crystal & functional & unrelaxed W_sep [J m⁻²] \\
\hline
monolayer WSi2N4 on Mo(110) & ML-r²SCAN+rVV10 & 0.88 \\
monolayer phosphorene in contact with ZrSiS & ML-r²SCAN+rVV10 & 0.31 \\
monolayer α-In₂Se₃ (octahedral In down) in contact with VN(100) & ML-r²SCAN+rVV10 & 0.75 \\
monolayer GaTe in contact with Pb(111) & ML-r²SCAN+rVV10 & 0.33 \\
monolayer GeSe in contact with In(001) & ML-r²SCAN+rVV10 & 0.51 \\
monolayer h-BN in contact with Sn(100) & ML-r²SCAN+rVV10 & 0.30 \\
monolayer BiOBr in contact with NbC(100) & ML-r²SCAN+rVV10 & 0.45 \\
monolayer MoS₂ in contact with Cu(100) & ML-r²SCAN+rVV10 & 1.12 \\
monolayer GaS in contact with Os(10-10) & ML-r²SCAN+rVV10 & 1.32 \\
monolayer α-In₂Se₃ (octahedral In down) in contact with Fe(100) & ML-r²SCAN+rVV10 & 4.35 \\
monolayer WSe₂ in contact with Rh(110) & ML-r²SCAN+rVV10 & 1.39 \\
monolayer GeSe on VSe2 & ML-r²SCAN+rVV10 & 0.37 \\